Machine-learning estimates, not calculations

ML-predicted r2SCAN+rVV10 run on face-centered cubic Pt(100)/triclinic Nb2Se9(010) interface (remark: this method failed a lab check: work of separation) finished: work of separation = 2.28 J/m2
ML-predicted r2SCAN+rVV10 run on orthorhombic YSi(001)/AlB2-type YbSi2(10-11) interface finished: work of separation = 1.58 J/m2
ML-predicted r2SCAN+rVV10 run on cubic AlAs(100)/kesterite-type Cu2ZnSnS4(001) interface finished: work of separation = 1.96 J/m2
ML-predicted r2SCAN+rVV10 run on orthorhombic Ta5B6(010)/orthorhombic LaYO3(110) interface (remark: this method failed a lab check: work of separation) finished: work of separation = 1.53 J/m2
ML-predicted r2SCAN+rVV10 run on W(110)/Li3PO4(010) stack (remark: this method failed a lab check: a work of adhesion's change between two substrates) finished: work of separation = 0.69 J/m2
ML-predicted r2SCAN+rVV10 run on cubic LaPt2(110)/cubic Rb2O(110) interface (remark: this method failed a lab check: work of separation) finished: work of separation = 1.49 J/m2
ML-predicted r2SCAN+rVV10 run on rutile-type IrO2(110)/orthorhombic PtGe2(101) interface finished: work of separation = 2.16 J/m2
ML-predicted r2SCAN+rVV10 run on orthorhombic PtSi(011)/hexagonal YGa2(10-11) interface finished: work of separation = 2.1 J/m2
ML-predicted r2SCAN+rVV10 run on cubic HfRu(110)/tetragonal PdHg(101) interface finished: work of separation = 3.12 J/m2
ML-predicted r2SCAN+rVV10 run on Ca(001) on CaMoO4(001) (scheelite structure) (remark: this method failed a lab check: a work of adhesion's change between two substrates) finished: work of separation = 1.39 J/m2
ML-predicted r2SCAN+rVV10 run on cubic Ca(111)/cubic V3Si(110) interface finished: work of separation = 2.21 J/m2
ML-predicted r2SCAN+rVV10 run on rhombohedral Pt3Te4(0001)/tetragonal TaO2(110) interface finished: work of separation = 0.63 J/m2
ML-predicted r2SCAN+rVV10 run on cubic Ir(111)/TiSi2(010) (Fddd) interface finished: work of separation = 5.19 J/m2
ML-predicted r2SCAN+rVV10 run on rutile-type RuO2(110)/CsCl-type TiTc(110) interface finished: work of separation = 4.53 J/m2
ML-predicted r2SCAN+rVV10 run on TiSi2(010) (Fddd)/trigonal La2O2Se(0001) interface (remark: this method failed a lab check: work of separation) finished: work of separation = 1.15 J/m2
ML-predicted r2SCAN+rVV10 run on tetragonal ThOS(001)/orthorhombic Bi2TeO6(010) interface finished: work of separation = 0.98 J/m2
ML-predicted r2SCAN+rVV10 run on tetragonal FeNi(001)/orthorhombic inverse perovskite Sr3SiO(100) interface (remark: this method failed a lab check: work of separation) finished: work of separation = 1.31 J/m2
ML-predicted r2SCAN+rVV10 run on cubic V3Ge(110)/L12 NbRh3(110) interface finished: work of separation = 6.17 J/m2
ML-predicted r2SCAN+rVV10 run on Zn(0001)/B-terminated ScB2(11−21) stack (remark: this method has passed no lab check, and failed one on pairs that react) finished: work of separation = 2.52 J/m2
ML-predicted r2SCAN+rVV10 run on cubic SnF3(110)/cubic MgSe2(110) interface finished: work of separation = 1.08 J/m2
ML-predicted r2SCAN+rVV10 run on anti-K2NiF4-type Ca4P2O(001)/orthorhombic CdP2(010) interface finished: work of separation = 0.86 J/m2
ML-predicted r2SCAN+rVV10 run on face-centered cubic Rh(100)/monoclinic Nb6C5(021) interface finished: work of separation = 4.16 J/m2
ML-predicted r2SCAN+rVV10 run on cubic HfN(100)/rhombohedral RbYS2(11-20) interface (remark: this method failed a lab check: work of separation) finished: work of separation = 0.84 J/m2
ML-predicted r2SCAN+rVV10 run on Pnma TiSi(001) on Pm-3n Nb3Te(111) finished: work of separation = 3.66 J/m2
ML-predicted r2SCAN+rVV10 run on P63/mmc Ru(10-11) on P-31m Li2ZrF6(20-21) (remark: this method failed a lab check: work of separation) finished: work of separation = 0.31 J/m2
ML-predicted r2SCAN+rVV10 run on orthorhombic LaRh(010)/cubic LaMg(111) interface finished: work of separation = 1.5 J/m2
ML-predicted r2SCAN+rVV10 run on cubic LaCd(100)/hexagonal Pt2Ge(10-10) interface finished: work of separation = 3.94 J/m2
ML-predicted r2SCAN+rVV10 run on tetragonal TaO2(100)/rhombohedral BiI3(0001) interface (remark: this method failed a lab check: work of separation) finished: work of separation = 0.22 J/m2
ML-predicted r2SCAN+rVV10 run on Pbca ZnSb(010) on Pnma LaAsTe(001) finished: work of separation = 0.88 J/m2
ML-predicted r2SCAN+rVV10 run on WC-type ZrTe(11-20)/cubic SrTiO3(100) interface (remark: this method failed a lab check: work of separation) finished: work of separation = 1.7 J/m2
ML-predicted r2SCAN+rVV10 run on hexagonal Y5Ge3(0001)/trigonal La2O2Se(0001) interface (remark: this method failed a lab check: work of separation) finished: work of separation = 1.5 J/m2
ML-predicted r2SCAN+rVV10 run on TaN(10-10) (P-62m)/tetragonal Cr5B3(101) interface finished: work of separation = 4.88 J/m2